Estimates for ideal, clean interfaces

Fm-3m ZrC(100) deposited on I41/a SrMoO4(001)
functional: ML-predicted r2SCAN+rVV10
remark: this method failed a lab check: work of separation
W_sep: 0.73 J/m²

P42/nmc ZrO2(101) on Pnma Cd2GeAs4(100)
functional: ML-predicted r2SCAN+rVV10
W_sep: 0.87 J/m²

Fm-3m Cu(110) deposited on I4/mmm MoSi2(001)
functional: ML-predicted r2SCAN+rVV10
W_sep: 3.24 J/m²

P63/mmc Ti3Al(0001) on Pnnm Pd2B(101)
functional: ML-predicted r2SCAN+rVV10
W_sep: 4.4 J/m²

Pm-3m K3OI(100) deposited on Fm-3m NaF(100)
functional: ML-predicted r2SCAN+rVV10
W_sep: 0.43 J/m²

P63/mmc Os(10-10) deposited on Pnnm In4Se3(010)
functional: ML-predicted r2SCAN+rVV10
remark: this method failed a lab check: work of separation
W_sep: 1.62 J/m²

P6/mmm TaB2(0001) deposited on I4/mmm Ba2PbO4(112)
functional: ML-predicted r2SCAN+rVV10
remark: this method failed a lab check: work of separation
W_sep: 3.32 J/m²

I4/mmm NbPd3(001) deposited on Pnma YScO3(001)
functional: ML-predicted r2SCAN+rVV10
remark: this method failed a lab check: work of separation
W_sep: 2.38 J/m²

Fm-3m ThSe(100) deposited on Fm-3m CaO(100)
functional: ML-predicted r2SCAN+rVV10
remark: this method failed a lab check: work of separation
W_sep: 0.54 J/m²

Fm-3m K2PtCl6(100) on P4/mbm KAlF4(001)
functional: ML-predicted r2SCAN+rVV10
W_sep: 0.22 J/m²

Ca(001) in contact with PbWO4(001)
functional: ML-predicted r2SCAN+rVV10
remark: this method failed a lab check: a work of adhesion's change between two substrates
W_sep: 1.47 J/m²

Pnma CaTiO3(010) deposited on Pnma LaCrO3(001)
functional: ML-predicted r2SCAN+rVV10
W_sep: 1.43 J/m²

Fd-3m MgAl2O4(100) deposited on P4/nmm LaOCl(001)
functional: ML-predicted r2SCAN+rVV10
W_sep: 1.34 J/m²

P63/mmc RhTe(10-10) deposited on F-43m AlP(110)
functional: ML-predicted r2SCAN+rVV10
remark: this method failed a lab check: work of separation
W_sep: 1.4 J/m²

R-3m HgIn(01-12) deposited on R-3m Ba2PCl(10-14)
functional: ML-predicted r2SCAN+rVV10
remark: this method failed a lab check: work of separation
W_sep: 0.95 J/m²

P21/m ZrTe3(001) deposited on R-3m BaGeF6(01-12)
functional: ML-predicted r2SCAN+rVV10
remark: this method failed a lab check: work of separation
W_sep: 0.28 J/m²